Zn₀.₆₈₇₅Cd₀.₃₁₂₅Se₀.₈₁₂₅Te₀.₁₈₇₅/Zn₀.₈₇₅Mg₀.₁₂₅Se heterojunction grown on GaAs(001) / ML-HSE06 + spin-orbit coupling (remark: this method failed a lab check) / VBM of Zn₀.₆₈₇₅Cd₀.₃₁₂₅Se₀.₈₁₂₅Te₀.₁₈₇₅ relative to Zn₀.₈₇₅Mg₀.₁₂₅Se: 0.56 eV
Zn₀.₃₇₅Cd₀.₆₂₅S₀.₆₈₇₅Te₀.₃₁₂₅/In₀.₂₅Ga₀.₇₅As₀.₆₈₇₅P₀.₃₁₂₅ heterojunction grown on InP(001) / ML-HSE06 + spin-orbit coupling (remark: this method failed a lab check) / VBM of Zn₀.₃₇₅Cd₀.₆₂₅S₀.₆₈₇₅Te₀.₃₁₂₅ relative to In₀.₂₅Ga₀.₇₅As₀.₆₈₇₅P₀.₃₁₂₅: -0.53 eV
gallium arsenide/silicon heterojunction grown on GaAs(001) / ML-HSE06 + spin-orbit coupling (remark: this method failed a lab check) / VBM of GaAs relative to Si: 0.10 eV
GaAs₀.₀₆₂₅P₀.₉₃₇₅/AlAs₀.₀₆₂₅P₀.₉₃₇₅ heterojunction grown on GaAs₀.₁₂₅P₀.₈₇₅(110) / ML-HSE06 + spin-orbit coupling (remark: this method failed a lab check) / VBM of GaAs₀.₀₆₂₅P₀.₉₃₇₅ relative to AlAs₀.₀₆₂₅P₀.₉₃₇₅: 0.58 eV
In₀.₇₅Al₀.₂₅P/Zn₀.₃₇₅Cd₀.₆₂₅S₀.₆₂₅Se₀.₃₇₅ heterojunction grown on GaAs₀.₅Sb₀.₅(001) / ML-HSE06 + spin-orbit coupling (remark: this method failed a lab check) / VBM of In₀.₇₅Al₀.₂₅P relative to Zn₀.₃₇₅Cd₀.₆₂₅S₀.₆₂₅Se₀.₃₇₅: 0.57 eV
ZnSe/In0.625Al0.0625Ga0.3125As on InP(001) / ML-HSE06 + spin-orbit coupling (remark: this method failed a lab check) / VBM of ZnSe relative to In₀.₆₂₅Al₀.₀₆₂₅Ga₀.₃₁₂₅As: -0.72 eV
Al0.625Ga0.375As/In0.3125Ga0.6875P on In0.625Ga0.375P(001) / ML-HSE06 + spin-orbit coupling (remark: this method failed a lab check) / VBM of Al₀.₆₂₅Ga₀.₃₇₅As relative to In₀.₃₁₂₅Ga₀.₆₈₇₅P: 0.02 eV
Si₀.₈₄₃₇₅Ge₀.₁₅₆₂₅/indium arsenide heterojunction grown on Ge(110) / ML-HSE06 + spin-orbit coupling (remark: this method failed a lab check) / VBM of Si₀.₈₄₃₇₅Ge₀.₁₅₆₂₅ relative to InAs: -0.40 eV
In₀.₀₆₂₅Ga₀.₉₃₇₅N/Mg₀.₂₅Cd₀.₂₅Zn₀.₅O heterojunction grown on AlN(0001) / ML-HSE06 + spin-orbit coupling (remark: this method failed a lab check) / VBM of In₀.₀₆₂₅Ga₀.₉₃₇₅N relative to Mg₀.₂₅Cd₀.₂₅Zn₀.₅O: 0.12 eV
In₀.₃₇₅Al₀.₃₇₅Ga₀.₂₅P₀.₉₃₇₅Sb₀.₀₆₂₅/Ge₀.₉₀₆₂₅Sn₀.₀₉₃₇₅ heterojunction grown on Ge(110) / ML-HSE06 + spin-orbit coupling (remark: this method failed a lab check) / VBM of In₀.₃₇₅Al₀.₃₇₅Ga₀.₂₅P₀.₉₃₇₅Sb₀.₀₆₂₅ relative to Ge₀.₉₀₆₂₅Sn₀.₀₉₃₇₅: -1.23 eV
Si0.53125Ge0.46875/AlP on Si(001) / ML-HSE06 + spin-orbit coupling (remark: this method failed a lab check) / VBM of Si₀.₅₃₁₂₅Ge₀.₄₆₈₇₅ relative to AlP: 1.24 eV
GaAs0.625P0.375/AlAs on AlAs(110) / ML-HSE06 + spin-orbit coupling (remark: this method failed a lab check) / VBM of GaAs₀.₆₂₅P₀.₃₇₅ relative to AlAs: 0.49 eV
In₀.₆₈₇₅Ga₀.₃₁₂₅As₀.₆₂₅Sb₀.₃₇₅/In₀.₄₃₇₅Al₀.₅₆₂₅As₀.₃₁₂₅P₀.₁₈₇₅Sb₀.₅ heterojunction grown on InAs(001) / ML-HSE06 + spin-orbit coupling (remark: this method failed a lab check) / VBM of In₀.₆₈₇₅Ga₀.₃₁₂₅As₀.₆₂₅Sb₀.₃₇₅ relative to In₀.₄₃₇₅Al₀.₅₆₂₅As₀.₃₁₂₅P₀.₁₈₇₅Sb₀.₅: 0.26 eV
germanium/Si₀.₉₀₆₂₅C₀.₀₉₃₇₅ heterojunction grown on Ge(110) / ML-HSE06 + spin-orbit coupling (remark: this method failed a lab check) / VBM of Ge relative to Si₀.₉₀₆₂₅C₀.₀₉₃₇₅: 0.58 eV
Al₀.₈₇₅Ga₀.₁₂₅Sb/Al₀.₅Ga₀.₅As₀.₂₅Sb₀.₇₅ heterojunction grown on In₀.₃₇₅Al₀.₆₂₅As(001) / ML-HSE06 + spin-orbit coupling (remark: this method failed a lab check) / VBM of Al₀.₈₇₅Ga₀.₁₂₅Sb relative to Al₀.₅Ga₀.₅As₀.₂₅Sb₀.₇₅: 0.04 eV
In₀.₁₂₅Al₀.₈₇₅As/In₀.₀₆₂₅Al₀.₅Ga₀.₄₃₇₅As₀.₈₁₂₅P₀.₁₈₇₅ heterojunction grown on In₀.₁₂₅Ga₀.₈₇₅As(001) / ML-HSE06 + spin-orbit coupling (remark: this method failed a lab check) / VBM of In₀.₁₂₅Al₀.₈₇₅As relative to In₀.₀₆₂₅Al₀.₅Ga₀.₄₃₇₅As₀.₈₁₂₅P₀.₁₈₇₅: -0.16 eV
In0.6875Ga0.3125As0.5625P0.4375/In0.6875Al0.3125As0.375P0.625 on GaAs(110) / ML-HSE06 + spin-orbit coupling (remark: this method failed a lab check) / VBM of In₀.₆₈₇₅Ga₀.₃₁₂₅As₀.₅₆₂₅P₀.₄₃₇₅ relative to In₀.₆₈₇₅Al₀.₃₁₂₅As₀.₃₇₅P₀.₆₂₅: 0.27 eV
In₀.₄₃₇₅Ga₀.₅₆₂₅As/GaAs₀.₆₂₅Sb₀.₃₇₅ heterojunction grown on GaAs₀.₆₂₅Sb₀.₃₇₅(001) / ML-HSE06 + spin-orbit coupling (remark: this method failed a lab check) / VBM of In₀.₄₃₇₅Ga₀.₅₆₂₅As relative to GaAs₀.₆₂₅Sb₀.₃₇₅: -0.32 eV
In₀.₃₁₂₅Ga₀.₆₈₇₅As₀.₅Sb₀.₅/Zn₀.₅₆₂₅Cd₀.₄₃₇₅Se heterojunction grown on ZnSe(001) / ML-HSE06 + spin-orbit coupling (remark: this method failed a lab check) / VBM of In₀.₃₁₂₅Ga₀.₆₈₇₅As₀.₅Sb₀.₅ relative to Zn₀.₅₆₂₅Cd₀.₄₃₇₅Se: 1.52 eV
InP/AlSb on InP(110) / ML-HSE06 + spin-orbit coupling (remark: this method failed a lab check) / VBM of InP relative to AlSb: -0.95 eV
CdS₀.₈₁₂₅Se₀.₁₈₇₅/In₀.₆₈₇₅Al₀.₃₁₂₅P heterojunction grown on InP(110) / ML-HSE06 + spin-orbit coupling (remark: this method failed a lab check) / VBM of CdS₀.₈₁₂₅Se₀.₁₈₇₅ relative to In₀.₆₈₇₅Al₀.₃₁₂₅P: -0.73 eV
Al₀.₁₂₅Ga₀.₈₇₅As₀.₈₇₅Sb₀.₁₂₅/silicon heterojunction grown on GaAs(001) / ML-HSE06 + spin-orbit coupling (remark: this method failed a lab check) / VBM of Al₀.₁₂₅Ga₀.₈₇₅As₀.₈₇₅Sb₀.₁₂₅ relative to Si: 0.25 eV
In₀.₉₃₇₅Al₀.₀₆₂₅P/In₀.₅Ga₀.₅As₀.₅Sb₀.₅ heterojunction grown on GaAs(110) / ML-HSE06 + spin-orbit coupling (remark: this method failed a lab check) / VBM of In₀.₉₃₇₅Al₀.₀₆₂₅P relative to In₀.₅Ga₀.₅As₀.₅Sb₀.₅: -1.13 eV
AlAs₀.₇₅P₀.₁₂₅Sb₀.₁₂₅/ZnSe₀.₆₂₅Te₀.₃₇₅ heterojunction grown on ZnSe(001) / ML-HSE06 + spin-orbit coupling (remark: this method failed a lab check) / VBM of AlAs₀.₇₅P₀.₁₂₅Sb₀.₁₂₅ relative to ZnSe₀.₆₂₅Te₀.₃₇₅: 0.05 eV